Learned estimates of DFT results for known or invented materials (not simulated directly):

When a-B₀.₅Si₀.₅O₀.₈₂₁N₀.₆₁₉ is calculated with ML-r2SCAN+rVV10 (remark: a learned potential made the glass), the material density is 2.24 g/cm3.
We ran ML-r2SCAN+rVV10 on amorphous Zn54In24Sn22 oxide (remark: a learned potential made the glass) and found that its material density is 6.27 g/cm3.
We ran ML-r2SCAN+rVV10 on amorphous Sb9Se63S26Te2 (remark: a learned potential made the glass) and found that its material density is 3.94 g/cm3.
When amorphous Fe64P36 oxide is calculated with ML-r2SCAN+rVV10 (remark: a learned potential made the glass), the material density is 3.80 g/cm3.
When a-Al₀.₆₇Si₀.₃₃O₁.₂₇₄N₀.₂₆₁ is calculated with ML-r2SCAN+rVV10 (remark: a learned potential made the glass), the material density is 2.95 g/cm3.
When amorphous Sb11Ge9S48Te32 is calculated with ML-r2SCAN+rVV10 (remark: a learned potential made the glass), the material density is 4.18 g/cm3.
We ran ML-r²SCAN on Mo₅₄Si₃₁Au₁₅ metallic glass (remark: a learned potential made the glass) and found that its material density is 9.78 g/cm3.
We ran ML-r²SCAN on Co₆₂B₂₂Hf₆Fe₁₀ metallic glass (remark: a learned potential made the glass) and found that its material density is 8.94 g/cm3.